## AlCuAt4 (No. 82)
ML-r²SCAN+rVV10 results
effective hole mass: 1.6 m_0

## crystalline TiN on amorphous Al2O3 with 4.5 O/nm² between them
ML-r²SCAN results
remark: a learned potential made the glass; this method failed a lab check
effective work function (EWF): 5.4 eV

## alpha-W, dilute Ga impurity
ML-r²SCAN results
heat of solution with respect to the pure elemental solute: 0.7 eV

## Ga(010) on top of Ta3N5(011) (pseudobrookite structure)
ML-r²SCAN+rVV10 results
remark: this method failed a lab check
work of separation: 1.2 J/m^2